Machine-learning estimates, not calculations

Cu3Au-type PaIr3(110) deposited on hexagonal WC(10-10) was studied in surrogate r2SCAN+rVV10, where its work of separation equals 4.88 J m⁻². Within surrogate r2SCAN+rVV10, cubic Ge(100) deposited on rhombohedral NaNO3(11-20) is found to have a work of separation of 0.64 J m⁻². rock-salt HoS(100) deposited on fcc Pd(110) was studied in surrogate r2SCAN+rVV10, where its work of separation equals 3.02 J m⁻². rhombohedral KPrS2(0001) deposited on rhombohedral BaTiF6(11-20) was studied in surrogate r2SCAN+rVV10, where its work of separation equals 0.39 J m⁻². MoSi2-type TaNi2(112) deposited on delafossite PtCoO2(11-20) was studied in surrogate r2SCAN+rVV10, where its work of separation equals 4.38 J m⁻². a film of CuAu(101) on Bi2O3(−101) was studied in surrogate r2SCAN+rVV10 (remark: this method failed a lab check: a work of adhesion's change between two substrates), where its work of separation equals 0.86 J m⁻². tetragonal NbTe4(111) deposited on hexagonal NbAu2(10-10) was studied in surrogate r2SCAN+rVV10, where its work of separation equals 2.83 J m⁻². Within surrogate r2SCAN+rVV10, hexagonal LiO(10-12) deposited on trigonal SrMg2N2(0001) is found to have a work of separation of 1.54 J m⁻². orthorhombic IrSi(010) deposited on cubic Li2S(110) was studied in surrogate r2SCAN+rVV10 (remark: this method failed a lab check: work of separation), where its work of separation equals 1.04 J m⁻². Within surrogate r2SCAN+rVV10, I4/mmm Cs2HgO2(101) on P42/mnm MgH2(100) is found to have a work of separation of 0.21 J m⁻². Within surrogate r2SCAN+rVV10, cubic Ti2C(100) deposited on fcc Al(110) is found to have a work of separation of 2.68 J m⁻². hexagonal Pt2B(0001) deposited on orthorhombic Ag2BaSnSe4(001) was studied in surrogate r2SCAN+rVV10 (remark: this method failed a lab check: work of separation), where its work of separation equals 1.2 J m⁻².